Q: What does ML-r2SCAN+rVV10 give for a neutral Se vacancy in Sr3ZnSe4 in P-43m (Se-rich)?
A: The defect formation energy is 3.99 eV.

Q: What does ML-r2SCAN give for the neutral point defect V(C) in Ti₄C₃ in R3m (under carbon-rich conditions)?
A: The defect formation energy is 1.96 eV.